InB3O6(10-1) slab in #6, from the bulk band edges / ML-HSE06 hybrid DFT / ionization energy: 8.83 eV
Pd2B contact on GaP(110) / ML-r2SCAN meta-GGA / interface energy: 0.61 J/m²